Estimated by a model fitted to DFT

Within ML-estimated HSE06, the Ba-on-In substitution adjacent to Zr substituting for In in cubic In2O3 is found to have a Fermi-level-dependent binding energy at mid-gap of 0.54 eV.

A complex of Ge at a Si site and a Sr atom occupying a Si site in silicon was studied in ML-predicted HSE06 (remark: shallow levels aren't counted), where its 0/-1 charge-state transition energy above the VBM equals 0.89 eV.

Within surrogate r2SCAN, Se on interstitial sites [+2] in GeO2 (rutile) is found to have a migration barrier of 1.1 eV.

The Te_O-Cl_i complex in bixbyite Sc2O3 was studied in surrogate HSE06, where its neutral binding energy equals 0.57 eV.

Within ML-predicted HSE06, a nearest-neighbor pair of a Ni atom at an interstitial site and a Be atom occupying a Ga site in wurtzite GaN in P63mc (remark: shallow levels aren't counted) is found to have a transition level for +1/0 relative to the VBM of 1.62 eV.

Within ML-HSE06, a complex of rhenium in place of one tungsten atom and zinc at a tungsten site in bulk 2H-WSe2 is found to have an energy released by the reaction Re_W(0) + Zn_W(-2) → Re_W–Zn_W(-2) of 0.99 eV.

Within estimated HSE06, an extra, interstitial N atom beside O in place of one Ga atom in monoclinic Ga2O3 (remark: shallow levels aren't counted) is found to have a transition level above valence band (0/-1) of 3.09 eV.

Within ML-predicted HSE06, the As_Ge-Ge_i pair in diamond-cubic Ge is found to have a binding energy (positive if they attract) (between neutral defects) of 0.52 eV.

A complex of Al on the Hf site and Zn on the Si site in HfSiO4 in I41/amd was studied in ML-HSE06, where its binding energy in the neutral charge state equals 1.13 eV.

A complex of In in place of one Hf atom and a Hf_i interstitial in monoclinic HfO2 in P21/c was studied in ML-HSE06, where its neutral binding energy equals 5.09 eV.

B on In's site next to Sc on In's site in cubic InP in F-43m was studied in surrogate HSE06, where its charge-neutral pair binding energy equals -0.01 eV.

Within estimated HSE06, Mn occupying one Hf site and substitutional Y on the Zr site side by side in HfZrO4 in Pc (an ordered alloy) is found to have a binding energy of the complex formed via Mn_Hf(0) + Y_Zr(-1) → Mn_Hf–Y_Zr(-1) of 0.1 eV.

Within surrogate r2SCAN, interstitial Al, q = +1 in ZnS (zinc-blende) is found to have a diffusion barrier of 1.04 eV.

The nearest-neighbour configuration of an extra H atom between lattice sites and Ca on the Be sublattice in wurtzite BeO was studied in ML-HSE06, where its binding energy associated with Ca_Be(-2) + H_i(-1) → Ca_Be–H_i(-3) equals -0.05 eV.

Within ML-estimated r2SCAN, Mg in interstitial configuration [0] in Al2O3 (θ-phase) is found to have a diffusion barrier of 0.53 eV.

Within ML-estimated HSE06, Ba at a Zr site next to C substituting for O in monoclinic ZrO2 is found to have a pair binding energy at total charge +6 of 1.64 eV.

Hafnium in place of one cadmium atom next to hafnium replacing a cadmium atom in zinc-blende CdTe was studied in estimated HSE06, where its binding energy of the complex formed via Hf_Cd(0) + Hf_Cd(+2) → Hf_Cd–Hf_Cd(+2) equals 0.27 eV.

Within surrogate r2SCAN, the +4 state of diffusing Si interstitials in YOF (rhombohedral) is found to have a migration barrier of 2.08 eV.

Within surrogate HSE06, a nearest-neighbor pair of sulfur substituting for oxygen and arsenic on the oxygen site in quartz (SiO2) in P3221 is found to have an energy released by the reaction As_O(+1) + S_O(0) → As_O–S_O(+1) of 1.45 eV.

Within surrogate HSE06, La at a Zn site paired with Zr replacing a Ga atom in InGaZnO4 in P2/m (an ordered alloy) is found to have a E_B (neutral) of -0.12 eV.

A complex of chlorine in place of one sulfur atom and interstitial nickel in molybdenite (MoS2) in P63/mmc was studied in ML-estimated HSE06, where its binding energy of the neutral pair equals 0.09 eV.

Within surrogate HSE06, the C_As-Cr_i pair in zinc-blende GaAs is found to have an association energy for C_As(-1) + Cr_i(+1) → C_As–Cr_i(0) of 0.53 eV.

Within ML-predicted HSE06, Ge on La's site next to Sr on La's site in rhombohedral perovskite LaAlO3 (remark: shallow levels aren't counted) is found to have a (+2/+1) level measured from the valence band maximum of 0.16 eV.

Within ML-estimated HSE06, Hf on Al's site next to interstitial O in wurtzite AlN is found to have a binding energy (positive if they attract) (Fermi level at the valence band's top) of 0.16 eV.

Within ML-predicted HSE06, substitutional C on the O site next to the P_Mg substitutional defect in rock-salt MgO (remark: shallow levels aren't counted) is found to have a position of the +2/+1 level above the VBM of 2.39 eV.

Within ML-estimated HSE06, arsenic on the carbon site next to a V_Si vacancy in 4H-SiC is found to have a stabilization energy of the pair in As_C(+1) + v_Si(-1) → As_C–v_Si(0) of 3 eV.

Fe substituting for Ti adjacent to one N atom in place of a host O atom in tetragonal SrTiO3 was studied in surrogate HSE06 (remark: shallow levels aren't counted), where its +8/+7 level, VBM-referenced equals 0.19 eV.

Within ML-predicted HSE06, a single Nb atom replacing B and substitutional Mg on the B site on neighbouring sites in c-BAs is found to have a reaction energy gain for Mg_B(-1) + Nb_B(0) → Mg_B–Nb_B(-1) of 0.12 eV.

Within estimated HSE06, the first-neighbour pair formed by Au occupying one Ge site and the P-on-Ge substitution in zinc-blende SiGe in F-43m (an ordered alloy) (remark: shallow levels aren't counted) is found to have a transition level above valence band (+1/0) of 0.1 eV.

Within ML-predicted HSE06, a complex of C replacing a P atom and Sn replacing a Ga atom in zinc-blende GaP is found to have a pair binding energy for a Fermi level at the conduction band's bottom of 0.59 eV.

The 1NN complex of Mo occupying one W site with Mg at a site normally held by W in bulk 2H-WS2 was studied in ML-HSE06 (remark: shallow levels aren't counted), where its transition level above valence band (-2/-3) equals 1.03 eV.